In0.625Ga0.375As/In0.0625Ga0.9375As on InP(001); ML-HSE06 with spin–orbit coupling (remark: this method failed a lab check); conduction band offset (In0.0625Ga0.9375As relative to In0.625Ga0.375As): 0.2 eV